compound, symmetry, method, interband contribution to ε2 at 1.25 eV
La6RhNiSn2, I4/mmm, ML-r²SCAN, 23.0
Pt5In3, Cmmm, ML-r²SCAN, 27.7
Sc2Al3Zn3CuPd3, P4mm, ML-r²SCAN, 24.6
Zr2CrPd, P4/mmm, ML-r²SCAN, 29.9
Hf2OC, P63/mmc, ML-r²SCAN, 27.9
Al4Cu8AgPd17, P4/mmm, ML-r²SCAN, 32.4
Sr2Pd3Ir5, Ibam, ML-r²SCAN, 40.0
Co4Ge, I4/m, ML-r²SCAN, 25.3
LiAg2In, Fm-3m, ML-r²SCAN, 3.03
BaPt2Sb9, P63/m, ML-r²SCAN, 25.7
CoNiIn2, P4/mmm, ML-r²SCAN, 10.9
Ba2Sr3Pd30Pt30, P4/m, ML-r²SCAN, 38.5
Sr4ZrMn3Nb4Ir8, Pmmm, ML-r²SCAN, 25.6
CaLaSn2Bi2Pt4, F-43m, ML-r²SCAN+rVV10, 24.9
Mg4Zn2Ga5, P2/m, ML-r²SCAN, 42.7
SrMg2Al9, R-3m, ML-r²SCAN, 51.1